Surrogate-model predictions

cubic BAs, nearest-neighbour pair of the Al_B substitutional defect and a single Ca atom replacing B
functional: surrogate HSE06
energy gain upon Al_B(0) + Ca_B(-1) → Al_B–Ca_B(-1): -0.07 eV

monoclinic Ga2O3, cadmium at a gallium site next to indium substituting for gallium
functional: estimated HSE06
Fermi-level-dependent binding energy at mid-gap: -0.01 eV

monoclinic ZrO2, substitutional Cd on the Zr site immediately neighbouring interstitial K
functional: ML-predicted HSE06
complex binding energy with E_F at mid-gap: 0.94 eV

α-quartz SiO2, Li_i-Li_i pair
functional: ML-HSE06
association energy for Li_i(-1) + Li_i(+1) → Li_i–Li_i(0): 2.42 eV

germanium, N on the Ge site next to a Ni_i interstitial
functional: ML-estimated HSE06
binding energy associated with N_Ge(+1) + Ni_i(0) → N_Ge–Ni_i(+1): 0.4 eV

rock-salt MgO, C in place of one O atom paired with a vacancy on the O site
functional: surrogate HSE06
energy gain upon C_O(-2) + v_O(0) → C_O–v_O(-2): 0.31 eV

monoclinic HfO2, complex of Sc substituting for Hf and an extra, interstitial Ni atom
functional: ML-HSE06
defect-pair binding energy for Sc_Hf(-1) + Ni_i(+2) → Sc_Hf–Ni_i(+1): 0.85 eV

zinc blende GeSi, pair made of substitutional arsenic on the germanium site and interstitial vanadium, ordered alloy structure
functional: ML-estimated HSE06
pairing energy for As_Ge^+1 + vanadium_i^0 + e⁻ -> (As_Ge-vanadium_i)^0 (positive = bound): 0.47 eV

hafnon, HfSiO4, Na_Si-Ti_Hf complex
functional: ML-estimated HSE06
binding energy for E_F pinned at mid-gap: 0.87 eV

zinc-blende GaAs [F-43m], first-neighbour pair formed by one Mg atom in place of a host Ga atom and substitutional C on the Ga site
functional: surrogate HSE06
binding energy of the 0 complex: 0.52 eV

alpha-Al2O3 [R-3c], single F interstitial paired with an extra Cu atom between lattice sites at nearest-neighbour distance
functional: ML-predicted HSE06
binding energy evaluated at the valence band's top: -0.44 eV

cubic Sc2O3 [Ia-3], Na on Sc's site next to Ni on Sc's site
functional: ML-predicted HSE06
binding energy with the Fermi level at the conduction band's bottom: -1.04 eV